At the ML-r2SCAN+rVV10 level, monolayer WSi2N4 on TaN(100) shows an unrelaxed work of separation W_sep of 0.8 J m⁻². According to ML-r2SCAN+rVV10, the 1L PtSe2/Au(100) interface has an unrelaxed work of separation W_sep of 0.9 J m⁻². According to ML-r2SCAN+rVV10, the 1L WSSe (S side down)/Al(110) interface has an unrelaxed work of separation W_sep of 0.6 J m⁻². At the ML-r2SCAN+rVV10 level, the 1L BiOCl/Fe(110) interface shows an unrelaxed work of separation W_sep of 0.6 J m⁻².